{"formula": "Cu2BPt2RhO9", "sg": "P2", "xc": "ML-r²SCAN+U", "G [GPa]": 80}